Rough figures, taken from calculations and perturbed at random

With approximate HSE06, we obtain for a complex of the Sr-on-Hf substitution and the V_O defect at nearest-neighbour separation in o-HfO2 (Pca21) a position of the 0/-1 level above the VBM of 4.33 eV.

With approximate HSE06, we obtain for the Sr_Hf substitutional defect paired with Al substituting for Hf at nearest-neighbour distance in Hf0.5Zr0.5O2 in hafnia's polar orthorhombic form, with Hf and Zr in alternate (001) planes (remark: the host may rearrange around Al_Hf–Sr_Hf(-1)) a E(-1/-3) − E_VBM of 2.25 eV.

With approximate HSE06, we obtain for a complex of a Hf_Zr substitution and a F_i interstitial in baddeleyite (ZrO2) (remark: Hf_Zr–F_i can rearrange into a lower defect) a 0/-1 level relative to the VBM of 1.27 eV.

With approximate HSE06, we obtain for the 1NN complex of the Al-on-Si substitution with the Mg-on-Si substitution in 4H-SiC (remark: at or just beyond a band edge in HSE06) a +1/0 thermodynamic level (from VBM) of 0.05 eV.